Estimated by a model fitted to DFT

beta-N4Si3, vacancy–Na defect pair (V_N–Na_i) by surrogate HSE06 → complex binding energy (V_N^-1 + Na_i^+1 -> (V_N–Na_i)^0, energy released on pairing) 1.98 eV
monoclinic Ga2O3, Ba–In defect pair (Ba_Ga–In_Ga) by ML-HSE06 → complex binding energy (Fermi level at the host's own trapped hole's level, energy released on pairing) 0.08 eV
MgO, Al–F defect pair (Al_Mg–F_i) by ML-HSE06 → complex binding energy (neutral defects, energy released on pairing) 5.98 eV
molybdenite (MoS2) (#194), B–N defect pair (B_Mo–N_i) by ML-predicted HSE06 → complex binding energy (B_Mo^-2 + N_i^0 -> (B_Mo–N_i)^-2, energy released on pairing) 1.85 eV
AsGa, H–O defect pair (H_i–O_i) by surrogate HSE06 → complex binding energy (EF at the CBM, energy released on pairing) 0.28 eV
cubic diamond (C), Ge–Ru defect pair (Ge_C–Ru_C) by ML-estimated HSE06 → complex binding energy (Ge_C^0 + Ru_C^0 -> (Ge_C–Ru_C)^0, energy released on pairing) -0.48 eV
zinc-blende GeSi, vacancy–Li defect pair (V_Si–Li_i), alloy in an ordered configuration by ML-predicted HSE06 → complex binding energy (neutral defects, energy released on pairing) 1.53 eV
GaN, Fe–Sr defect pair (Fe_Ga–Sr_Ga) by ML-HSE06 → complex binding energy (EF at the CBM, energy released on pairing) -0.32 eV